| crystal | theory | valence band step from the substrate to the film [eV] |
|---|---|---|
| film of tetragonal Ga$_{2}$AsP(100) [zincblende (110)] on cubic ScNiSb(110) | ML-r2SCAN+rVV10 with HSE06 band edges | -0.67 |